Estimates, from a fitted model

For each compound: ML-estimated refractive index; ML-estimated volume per atom [Å³ per atom]; ML-estimated band gap E_g [eV]; ML-estimated thermal conductivity [W/(m K)]
CuGa0.8In0.2Se2 2.96 22.3 1.5 3.43
SrH2O2 (P21/c) 1.58 11.77 6.2 6.5
LiLu2As3O11 1.77 12.61 5.2 3.15
SrPb3O4 2.41 19.22 2.6 1.88
CeGeO4 2.21 12.67 2.9 8.0
Rb4TiFeAsO8 1.81 17.03 2.5 1.27
Ag0.8K1.2SO4 1.58 14.98 4.7 1.13
CuPbO3 2.68 13.09 1.6 3.78
CrPH5CO4F (P212121) 1.62 9.91 3.2 1.84
NiH4Br3N 1.91 15.37 2.6 1.76
Ba9Ce2Hf12S36 2.68 24.4 1.5 0.93
RbZrVO5 1.90 16.20 2.8 2.20
Ga4HgS7 2.42 21.9 3.0 1.42
Pb0.98Al0.02CO3 2.02 13.47 4.4 1.10
Sr3ZnTi2O9 2.18 12.20 3.4 3.01
Er2O2(SO4) (C2/c) 1.82 11.71 6.9 3.41
In4I2O5 2.15 19.61 2.6 2.64
Li2BH4ClO4 1.52 9.72 6.9 1.85
SrBr2(H2O)2 1.71 15.21 6.0 1.21
KBr2I 1.80 37.2 2.2 0.57
Cu2CdI4 2.27 32.7 2.8 0.93